## RbK2NaH4 (Cmcm)
ML-HSE06 results
high-frequency dielectric constant: 2.6

## Ba2ZnCd2HgTe7 (P-1), vanadium substitutional on cadmium, under the most favorable growth conditions for the defect
ML-r2SCAN+rVV10 with HSE06 band edges results
remark: further charges may be stable
defect formation enthalpy with the Fermi energy at midgap: 1.0 eV

## Rb3CeF6 (Fm-3m)
ML-r2SCAN+U results
average electron effective mass: 0.6 m_e

## In0.125Al0.0625Ga0.8125As/In0.5625Al0.4375As on GaSb(110)
ML-HSE06 + spin-orbit coupling results
remark: this method failed a lab check
CBM of In0.5625Al0.4375As relative to In0.125Al0.0625Ga0.8125As: 0.4 eV

## YTa3O9 (Pnma)
ML-r2SCAN results
average electron effective mass: 1.1 m_e

## Ta3MnNb28O6 (R3c)
ML-r2SCAN results
shear modulus of elasticity: 76 GPa

## CuTaF8 (P2/c)
ML-r2SCAN results
κL (avg., isotopically pure, 300 K, r2SCAN-BTE): 1.5 W/m-K

## SrCa2Cl6 (P-31m)
ML-HSE06 results
high-frequency dielectric constant: 2.6